Surrogate-model predictions

ML-estimated HSE06 predicts that the F interstitial directly beside substitutional Br on the N site in alpha-GaN has a binding energy associated with Br_N(+2) + F_i(-1) → Br_N–F_i(+1) of 1.34 eV.